crystal; symmetry; theory; result
PaCa2O3N; Immm, orthorhombic; ML-r2SCAN; hole effective mass 1.17 mₑ
CGa2MoO6; C2/c, monoclinic; ML-r²SCAN+U; hole effective mass 8.3 mₑ
Sr2SiF8; Imm2, orthorhombic; ML-r2SCAN; hole effective mass 8.7 mₑ
Ga3WN20O56; P1, triclinic; ML-r2SCAN; hole effective mass 25.6 mₑ
Cs4SiSb2Se5S2; P21/m, monoclinic; ML-r²SCAN+rVV10; hole effective mass 4.0 mₑ
AgScHfTe4; Imma; ML-r2SCAN; hole effective mass 0.320 mₑ
AcSbS3; Pna21, orthorhombic; ML-r²SCAN+rVV10; hole effective mass 0.62 mₑ
Bi2Ag2SeS3; C2, monoclinic; ML-HSE06 with spin-orbit coupling where it matters, averaged at 300 K, over all directions; direction-averaged hole mass from HSE06 0.55 mₑ
gamma-BeLi2SiO4; -; ML-r²SCAN+U; hole effective mass 3.6 mₑ
K2UCo2O7; C2/c; ML-r2SCAN; hole effective mass 5.9 mₑ
In20Ge5Sb10Te3S2; P21/c, monoclinic; ML-r2SCAN; hole effective mass 0.39 mₑ
LaY3Mo4O14; P-1; ML-r²SCAN+U; hole effective mass 2.92 mₑ
zircon-type SmAsO4; -; ML-r2SCAN; hole effective mass 3.3 mₑ
FeSmB2O6; R-3, rhombohedral; ML-r²SCAN+U; hole effective mass 2.78 mₑ
FeRbSeS2; P-1, triclinic; ML-r²SCAN+rVV10; hole effective mass 2.37 mₑ
NiMg3O4; P4/m, tetragonal; ML-r²SCAN+U; hole effective mass 2.72 mₑ